These calculated values have been blurred a little, so none is exact

| compound | symmetry | case | theory | remark | result |
|---|---|---|---|---|---|
| monoclinic HfO2 | P21/c | Ta on the Hf sublattice with a single S atom replacing O as its nearest neighbour | approximate HSE06 | a level of S_O–Ta_Hf may be missing | pair binding energy at total charge +1 0.25 eV |
| α-Al2O3 | - | 1NN complex of substitutional C on the Al site with Mg occupying one Al site | approximate HSE06 | C_Al–Mg_Al(-4) has rearranged away from the named sites; the host may rearrange around C_Al–Mg_Al(-4); C_Al–Mg_Al(-4) may not be converged; C_Al–Mg_Al(-5) has rearranged away from the named sites; the host may rearrange around C_Al–Mg_Al(-5); some electrons of C_Al–Mg_Al(-5) may be the host's own; C_Al–Mg_Al(-5) may not be converged | thermodynamic -4/-5 level above the valence band 8.25 eV |